Output of a DFT surrogate for materials that may not exist (not simulated directly).

We ran ML-r2SCAN+rVV10 on amorphous Ba-Si-Hf-O (cation ratio Ba:Si:Hf = 65:32:3) (remark: a learned potential made the glass) and found that its average bond length d_avg is 2.49 Å.
When ZnCoSi (space group Pnma, no. 62) is calculated with ML-DFT-r2SCAN, the plasma frequency along the direction where it is highest is 4.8 eV.
We ran ML-DFT-r2SCAN on TmFe11Co4Pd6 (space group Cmmm, no. 65) and found that its min. plasma freq. is 4.2 eV.
We ran ML-DFT-r2SCAN on a neutral vacancy on the F sublattice (V_F) in SrMnSbF (space group P4/nmm, no. 129) (μ_F at the F-rich limit) and found that its defect formation energy without geometry optimisation is 7 eV.